| Compound | Space group | Method | Compression modulus [GPa] |
|---|---|---|---|
| Pt3Se4 | P2/m | ML-DFT-r2SCAN | 69 |
| Ba₂SbNi₂O₆F | Cmmm, #65 | ML-r²SCAN+U | 122 |
| Ta4NbMn | P4/mmm | ML-DFT-r2SCAN | 209 |
| YZr₃Zn₈ | P3, #143 | ML-DFT-r2SCAN | 102 |
| BeMgO2 | Pna21 | ML-r²SCAN+U | 161 |
| Tl2Te2O7 | P1 | ML-DFT-r2SCAN | 66 |
| LaTi₆Al₃Pd₃Au | Cmcm, #63 | ML-DFT-r2SCAN | 120 |
| P₃H₄₂C₁₇Se₅Br₅ | P1̄, #2 | ML-r²SCAN+rVV10 | 12.4 |